Machine-learning estimates, not calculations

| compound | space group | system | method | result |
|---|---|---|---|---|
| silicon | - | complex of a Ca atom occupying a Si site and Te on the Si site | ML-estimated HSE06 | pair binding energy (Ca_Si(-1) + Te_Si(+1) → Ca_Si–Te_Si(0)) 2.23 eV |
| zinc-blende GaAs | - | Se-on-As substitution and the Cu interstitial side by side | surrogate HSE06 | binding energy (positive if they attract) (Fermi level at the valence band's top) -0.3 eV |
| hexagonal La2O3 | - | Li on La's site next to a vacancy of O | surrogate HSE06 | pair binding energy (Li_La(-2) + v_O(0) → Li_La–v_O(-2)) 0.07 eV |
| c-BN | - | F on N's site next to K on B's site | surrogate HSE06 | binding energy, neutral complex from neutral partners 8.31 eV |
| zinc-blende ZnTe | - | Ga on the Zn site beside substitutional Be on the Zn sublattice | ML-HSE06 | binding energy (positive if they attract) (Be_Zn(0) + Ga_Zn(+1) → Be_Zn–Ga_Zn(+1)) 0.11 eV |
| bulk 2H-WS2 | - | O interstitial beside a vacancy on the S site | estimated HSE06 | energy released by the reaction v_S(-1) + O_i(0) → v_S–O_i(-1) 1.47 eV |
| monoclinic HfO2 | - | substitutional As on the O site as a nearest neighbour of Ta occupying one Hf site | estimated HSE06 | stabilization energy of the pair in As_O(-1) + Ta_Hf(0) → As_O–Ta_Hf(-1) 0.5 eV |
| germanium-I | - | pair made of H in an interstitial position and vanadium in an interstitial position | ML-estimated HSE06 | binding energy (positive if they attract) (H_i(-1) + vanadium_i(+2) → H_i–vanadium_i(+1)) 1.72 eV |
| monoclinic ZrO2 | - | nearest-neighbor pair of a vacancy on the Zr site and N replacing an O atom | surrogate HSE06 | energy released by the reaction N_O(+1) + v_Zr(0) → N_O–v_Zr(+1) 4.98 eV |
| CuAu-I ordered InGaAs2 | P-4m2 | nearest-neighbor pair of strontium at an indium site and substitutional copper on the indium sublattice, an ordered alloy | surrogate HSE06 | binding energy evaluated at mid-gap -0.04 eV |
| β-Si3N4 | P63/m | Lu on Si's site next to Y on Si's site | estimated HSE06 | charge-neutral pair binding energy 0.52 eV |
| wurtzite GaN | P63mc | Cu on Ga's site next to Si on Ga's site | ML-estimated HSE06 | binding energy (positive if they attract) (Cu_Ga(-2) + Si_Ga(+1) → Cu_Ga–Si_Ga(-1)) 1.02 eV |
| β-Ga2O3 | - | Be on Ga's site next to P on Ga's site | surrogate HSE06 | binding energy in the neutral charge state 2.96 eV |
| wurtzite ZnO | - | Y substituting for Zn and one N atom in place of a host O atom on neighbouring sites | estimated HSE06 | binding energy when E_F lies at the conduction band's bottom 0.68 eV |
| zinc-blende SiC | - | Ge occupying one C site with the Ti-on-Si substitution as its nearest neighbour | estimated HSE06 | binding energy in the neutral charge state 0.15 eV |
| α-Al2O3 | - | C on O's site next to Se on O's site | ML-estimated HSE06 | neutral-state association energy 1.3 eV |
| bixbyite In2O3 | - | complex of Al at an In site and a Fe_i interstitial | ML-predicted HSE06 | binding energy with the Fermi level at mid-gap 0.55 eV |
| bixbyite Sc2O3 | - | interstitial K with a single Ba atom replacing Sc as its nearest neighbour | estimated HSE06 | reaction energy gain for Ba_Sc(0) + K_i(+1) → Ba_Sc–K_i(+1) 0.25 eV |
| rutile SnO2 | - | C on O's site next to K on Sn's site | estimated HSE06 | energy gain upon C_O(+4) + K_Sn(-3) → C_O–K_Sn(+1) 5.11 eV |
| quartz (SiO2) | P3221 | nearest-neighbour pair of interstitial Cu and a single Ca atom replacing Si | ML-estimated HSE06 | neutral complex dissociation energy 6.89 eV |
| rock-salt MgO | - | Nb_Mg-V_O complex | ML-HSE06 | binding energy with the Fermi level at the conduction band's bottom 1.08 eV |
| wurtzite AlN | - | Y at a site normally held by Al as a nearest neighbour of substitutional La on the Al site | ML-predicted HSE06 | fixed-charge binding energy (q = +2) -0.03 eV |
| tetragonal SrTiO3 | - | nearest-neighbor pair of Sn substituting for Ti and S replacing an O atom | ML-predicted HSE06 | neutral binding energy -0.08 eV |
| bixbyite Y2O3 | - | K_i interstitial beside Si in place of one Y atom | surrogate HSE06 | binding energy with the Fermi level at mid-gap 0.41 eV |